compound & functional & remark & formation energy [eV/atom] \\
\hline
amorphous germanium-arsenic-tellurium (37 at.% Ge, 18 at.% As and 45 at.% Te) & ML-r2SCAN+D3 & a learned potential made the glass & 0.08 \\
amorphous Al63La30Si5Ti2 oxide & ML-DFT (r2SCAN) & a learned potential made the glass & -3.33 \\
amorphous Si64Ti36 oxide & ML-DFT (r2SCAN) & a learned potential made the glass & -2.94 \\
a-Si$_{25.1}$Al$_{12.4}$O$_{50}$N$_{12.5}$ & ML-DFT (r2SCAN) & a learned potential made the glass & -2.53 \\
amorphous silicon-arsenic-selenium (13 at.% Si, 17 at.% As and 70 at.% Se) & ML-r2SCAN+D3 & a learned potential made the glass & -0.15 \\
amorphous silicon-arsenic-tellurium (8 at.% Si, 43 at.% As and 49 at.% Te) & ML-r2SCAN+D3 & a learned potential made the glass & 0.10 \\
a-Si-Al-La-O (cation ratio Si:Al:La = 43:37:20) & ML-DFT (r2SCAN) & a learned potential made the glass & -3.17 \\
amorphous germanium-selenium-sulfur (27 at.% Ge, 46 at.% Se and 27 at.% S) & ML-r2SCAN+D3 & a learned potential made the glass & -0.17 \\
amorphous As76Al24 oxide & ML-DFT (r2SCAN) & a learned potential made the glass & -2.15 \\
amorphous Sb18Se49Te33 & ML-r2SCAN+D3 & a learned potential made the glass & -0.01 \\
amorphous Ge35Al14Se51 & ML-r2SCAN+D3 & a learned potential made the glass & -0.35 \\
amorphous P32As18Sb14Te36 & ML-r2SCAN+D3 & a learned potential made the glass & 0.08 \\
a-Sc$_{29.2}$Si$_{10.2}$O$_{53.3}$N$_{7.3}$ & ML-DFT (r2SCAN) & a learned potential made the glass & -3.18 \\
amorphous gallium-arsenic-tellurium (30 at.% Ga, 28 at.% As and 42 at.% Te) & ML-r2SCAN+D3 & a learned potential made the glass & -0.17 \\
amorphous bismuth-germanium-silicon-tellurium (18 at.% Bi, 36 at.% Ge, 5 at.% Si and 41 at.% Te) & ML-r2SCAN+D3 & a learned potential made the glass & -0.01 \\
a-Si-La-O (cation ratio Si:La = 62:38) & ML-DFT (r2SCAN) & a learned potential made the glass & -3.25 \\
a-Si$_{22}$Ti$_{12.9}$O$_{56}$N$_{9.1}$ & ML-DFT (r2SCAN) & a learned potential made the glass & -2.64 \\
amorphous Si72Sc28 oxynitride with 8% N & ML-DFT (r2SCAN) & a learned potential made the glass & -2.93 \\
a-Si$_{26.4}$Sc$_{9.8}$O$_{56.8}$N$_7$ & ML-DFT (r2SCAN) & a learned potential made the glass & -2.86 \\
a-Mg-Ti-Si-O (cation ratio Mg:Ti:Si = 53:35:12) & ML-DFT (r2SCAN) & a learned potential made the glass & -2.97 \\
amorphous germanium-selenium (54 at.% Ge and 46 at.% Se) & ML-r2SCAN+D3 & a learned potential made the glass & -0.09 \\
amorphous germanium-silicon-tellurium (26 at.% Ge, 13 at.% Si and 61 at.% Te) & ML-r2SCAN+D3 & a learned potential made the glass & 0.05 \\
amorphous As31Te69 & ML-r2SCAN+D3 & a learned potential made the glass & 0.12 \\
amorphous Si56La44 oxynitride with 20% N & ML-DFT (r2SCAN) & a learned potential made the glass & -2.91 \\